Estimated by a model fitted to DFT

| Compound | Symmetry | Case | Functional | Remark | Result |
|---|---|---|---|---|---|
| β-Si3N4 | - | Be-on-Si substitution as a nearest neighbour of Ti at a site normally held by Si | ML-HSE06 | shallow levels aren't counted | ε(-1/-2) − E_V 1.36 eV |
| Si-I | - | complex of N in place of one Si atom and a Pd_Si substitution | ML-HSE06 | - | charge-conserving binding energy for N_Si(0) + Pd_Si(-1) → N_Si–Pd_Si(-1) 1.78 eV |
| rutile GeO2 | - | Sb on the Ge sublattice with the Ta-on-Ge substitution as its nearest neighbour | estimated HSE06 | - | complex binding energy with E_F at mid-gap -0.31 eV |
| α-quartz SiO2 | - | F interstitial directly beside a single P atom replacing O | estimated HSE06 | - | binding energy (positive if they attract) (P_O(+1) + F_i(+1) → P_O–F_i(+2)) 4.2 eV |
| HfO2 | Pca21 | Se on O's site next to Y on Hf's site | estimated HSE06 | shallow levels aren't counted | transition level above valence band (+3/+1) 1.24 eV |
| zinc-blende GaAs | - | first-neighbour pair formed by O on the As sublattice and Y occupying one Ga site | ML-predicted HSE06 | - | binding energy (attraction positive) for O_As(+1) + Y_Ga(0) → O_As–Y_Ga(+1) 0.97 eV |
| orthorhombic YF3 | - | Re(i) with charge +2 | ML-estimated r2SCAN | - | migration barrier 1.86 eV |
| zinc-blende ZnS | - | chromium interstitial beside sodium on the zinc site | estimated HSE06 | shallow levels aren't counted | position of the 0/-1 level above the VBM 2.73 eV |